Neural-network predictions for possibly hypothetical materials (not first-principles results).

ML-r2SCAN run on trigonal Ta4Ti5NbZnMo3 (space group No. 164) finished: r.m.s. Fermi speed = 2.71 ×10⁵ m/s